Every entry in this file is a machine-learned estimate of what the listed functional would return, not a calculated or measured result. Some random noise has been added.

The table lists the ML-estimated HSE06 neutral complex binding energy for one vanadium atom in place of a host Cd atom adjacent to an interstitial Ni atom in zinc-blende CdTe as about 0.9 eV.
Within ML-estimated HSE06, the binding energy (separated minus paired, all defects neutral) for a pair of adjacent defects in litharge-type SnO comprising Br at a site normally held by O and one Si atom in place of a host Sn atom comes to 0.5 eV.
Method: ML-estimated HSE06; property: pairwise binding energy; structure: the nearest-neighbour pair of the Br_C substitutional defect and the Ru-on-C substitution in C (Fd-3m) (remark: all defects neutral); value: 4.4 eV.
We report the ML-estimated HSE06 binding energy (drop in energy from two distant neutral defects to one neutral pair) for substitutional Cr on the Al site as a nearest neighbour of the Bi_As substitutional defect in zinc-blende AlAs as about 0.3 eV.
The ML-estimated HSE06 result for the binding energy (cost of moving the two defects far apart, all species neutral) of F substituting for O in the first coordination shell of the C-on-O substitution in fluorite CeO2 is about 1.8 eV.
The defect-pair binding energy (all species neutral, positive for attraction) obtained with ML-estimated HSE06 for the Cu-on-Ga substitution in the first coordination shell of the Al interstitial in GaSb (F-43m) is about 1.9 eV.
Applied to a pair of adjacent defects in monolayer WS2 comprising the C-on-S substitution and an added Sc atom on top of the layer, ML-estimated HSE06 gives the binding energy (energy released when two neutral defects form a neutral pair) as 3.78 eV.
In this work, the neutral-pair binding energy (positive when the pair is more stable than its separate neutral parts) for zinc-blende ZnTe containing substitutional N on the Te site and interstitial F as nearest neighbours at the ML-estimated HSE06 level is about 0.9 eV.
We report the ML-estimated HSE06 pair dissociation energy (energy needed to split the neutral pair into isolated neutral defects) for an extra vanadium atom between lattice sites with interstitial Au as its nearest neighbour in polar orthorhombic HfO2 as about 2.3 eV.
For the nearest-neighbour pair of a vacant O site and one Au atom in place of a host Hf atom in HfO2 (Pca21) (remark: all defects neutral), the defect-pair binding energy at the ML-estimated HSE06 level of theory is 5.0 eV.
At the ML-estimated HSE06 level, the neutral-pair binding energy for the B monovacancy immediately neighbouring the Si_B substitutional defect in BAs is 1.03 eV.
The ML-estimated HSE06 prediction for the pair dissociation energy (energy needed to split the neutral pair into isolated neutral defects) of monolayer WSe2 containing a single Mn atom replacing W and an adsorbed N atom as nearest neighbours is about 0.99 eV.
The defect-pair binding energy (all species neutral, positive for attraction) for P on the W sublattice next to Te occupying one Se site in WSe2 (P63/mmc), according to ML-estimated HSE06, is 0.31 eV.
With the ML-estimated HSE06 functional, the binding energy (energy released when two neutral defects form a neutral pair) for a pair of adjacent defects in zinc-blende CdTe comprising one Si atom in place of a host Te atom and an extra Li atom between lattice sites works out to 1.48 eV.
Our ML-estimated HSE06 estimate of the pair stabilization energy (energy saved by combining two neutral defects into a neutral complex) for a single Hf adatom paired with the S adatom at nearest-neighbour distance in monolayer MoTe2 is 1.5 eV.
